Compound & Functional & Remark & Formation energy [eV/atom] \\
\hline
amorphous IGTO (Sn:In:Ga = 44:36:20) & ML-r2SCAN+rVV10 & a learned potential made the glass & -1.81 \\
amorphous Al84B16 oxynitride with 10% N & ML-r2SCAN+rVV10 & a learned potential made the glass & -2.90 \\